Compound	Functional	Remark	Work of separation [J/m²]
BL Nb2SiTe4	ML-r2SCAN+rVV10	this method failed a lab check	0.327
bilayer LuSbS4	ML-r2SCAN+rVV10	this method failed a lab check	0.255
BL LuOCl	ML-r2SCAN+rVV10	this method failed a lab check	0.295
BL NaW2O2I6	ML-r2SCAN+rVV10	this method failed a lab check	0.253
BL FeGeTe	ML-r2SCAN+rVV10	this method failed a lab check	0.391
BL TaGeTe3	ML-r2SCAN+rVV10	this method failed a lab check	0.330
BL CrCu2S4	ML-r2SCAN+rVV10	this method failed a lab check	0.321
BL NbPdSe5	ML-r2SCAN+rVV10	this method failed a lab check	0.370
BL Nb2CoSe6	ML-r2SCAN+rVV10	this method failed a lab check	0.360
bilayer TiTeS	ML-r2SCAN+rVV10	this method failed a lab check	0.319
BL ZrOTe	ML-r2SCAN+rVV10	this method failed a lab check	0.313
BL NbS3	ML-r2SCAN+rVV10	this method failed a lab check	0.337
BL MoCoTeO6	ML-r2SCAN+rVV10	this method failed a lab check	0.543
BL GaSiS	ML-r2SCAN+rVV10	this method failed a lab check	0.248
BL VOBr2	ML-r2SCAN+rVV10	this method failed a lab check	0.235
BL Nb2CoO6	ML-r2SCAN+rVV10	this method failed a lab check	0.431